Li2CrF8 (P-1, no. 2) was studied in ML-r2SCAN, where its maximum atomic magnetic moment μ_max equals 1.27 Bohr magnetons.